Predictions of a model fitted to DFT for real and hypothetical materials

With ML-DFT (r2SCAN), we obtain for MnPd7 (space group Cmmm) a bulk modulus B of 173 GPa.